Estimated by a model fitted to DFT

1. SiC in F-43m, Ti migration by the vacancy mechanism, 3C, on Si's site, paired with a vacancy of Si, charge -2: ML-estimated r2SCAN meta-GGA migration barrier 4.09 eV
2. hafnium dioxide in Pca2₁, Siᵢ diffusion, polar orthorhombic, charge state +2: estimated r2SCAN meta-GGA migration barrier 1.81 eV